Estimated by a model fitted to DFT

| Crystal | Case | Theory | Remark | Transition level above valence band (+7/+5) [eV] |
|---|---|---|---|---|
| monoclinic HfO2 | substitutional Zr on the Hf sublattice beside an As atom occupying an O site | ML-predicted HSE06 | shallow levels aren't counted | 0.9 |